Within ML-r²SCAN+rVV10, monoclinic intermetallic SrCu3Mg2 in C2/m, no. 12 is found to have a mean interband ε2 from 800 to 2500 nm of 45.3. Within ML-DFT (r2SCAN), tetragonal intermetallic Nb5PdMg4 in P4/mmm, no. 123 is found to have an estimated band gap with spin-orbit coupling of 0.00 eV. Within ML-DFT (r2SCAN), Rb2SnF4 in Pnma is found to have an estimated least direct gap of 4.19 eV. Within ML-DFT (r2SCAN), Ag3SnF7 in Cm is found to have an electron density of states mass of 0.51 m_e.